Machine-learning estimates, not calculations

monoclinic HfO2, carbon–iron defect pair (C_O–Fe_i) | ML-DFT-HSE06 | binding energy for neutral defects (energy cost of separating the pair): 2.85 eV
4H-SiC, boron–niobium defect pair (B_C–Nb_Si) | ML-estimated DFT-HSE06 (remark: shallow levels aren't counted) | trap level E_t − E_v (0/-1): 2.69 eV